# Approximate values from a learned model for real and hypothetical materials

We ran ML-r²SCAN on rhombohedral Y$_3$Mg$_3$RhCuGa (R-3m, no. 166) and found that its E$_{form}$ is -0.42 eV per atom.

When tetragonal gold indium gallium selenide Au$_2$InGaSe$_4$ (I-4, no. 82) is calculated with ML-r2SCAN+rVV10, the E$_{form}$ is -0.35 eV per atom.

When cubic Al$_5$GaAs$_2$P$_4$ (I-43m, no. 217) is calculated with ML-r2SCAN+rVV10, the E$_{form}$ is -0.64 eV per atom.

We ran ML-r²SCAN on MnPt5Sn (P31m) and found that its E$_{form}$ is -0.41 eV per atom.

We ran ML-r2SCAN+rVV10 on triclinic C$_{13}$H$_{16}$N$_4$PtS$_4$ (P-1, no. 2) and found that its E$_{form}$ is -0.05 eV per atom.

We ran ML-r2SCAN+U+rVV10 on orthorhombic calcium manganese vanadium chloride Ca$_3$Mn$_{10}$V$_2$Cl$_{30}$ (Ibca, no. 73) and found that its E$_{form}$ is -1.85 eV per atom.

We ran ML-optB88-vdW on K6Ag7 (R-3m) and found that its E$_{form}$ is 0.06 eV per atom.

When tetragonal cesium cadmium tin telluride Cs$_2$CdSnTe$_4$ (I-42m, no. 121) is calculated with ML-r2SCAN+rVV10, the E$_{form}$ is -0.81 eV per atom.

When monoclinic cesium nickel oxide Cs$_2$Ni$_3$O$_6$ (C2/m, no. 12) is calculated with ML-r²SCAN, the E$_{form}$ is -1.21 eV per atom.

When IrGe15Si8Te8 (C2) is calculated with ML-r2SCAN+rVV10, the E$_{form}$ is 0.05 eV per atom.

We ran ML-r2SCANh on tetragonal Ag$_{16}$CdB$_{15}$Se$_{32}$ (I-4, no. 82) and found that its E$_{form}$ is -0.18 eV per atom.

We ran ML-r²SCAN on monoclinic Ba$_3$GeTa$_4$O$_{15}$ (Pc, no. 7) and found that its E$_{form}$ is -3.12 eV per atom.

When tetragonal cobalt gallium nitride CoGaN$_2$ (P-4m2, no. 115) is calculated with ML-r²SCAN, the E$_{form}$ is -0.15 eV per atom.

When La2Pd4Pt2Si (I4/mmm) is calculated with ML-r²SCAN, the E$_{form}$ is -0.97 eV per atom.

When CaLa2Si6ON10 (P4bm) is calculated with ML-r²SCAN, the E$_{form}$ is -1.64 eV per atom.

When tetragonal beryllium thorium nitride Be$_4$ThN$_4$ (I422, no. 97) is calculated with ML-r²SCAN, the E$_{form}$ is -1.24 eV per atom.